Calculated results with some random noise added

approximate HSE06 predicts that zirconium incorporated on the hafnium sublattice paired with tungsten incorporated on the hafnium sublattice in baddeleyite-type hafnium dioxide has a pair binding energy (isolated defects minus complex) for W_Hf^{•} + Zr_Hf^{×} → (W_Hf–Zr_Hf)^{•} of 0 eV.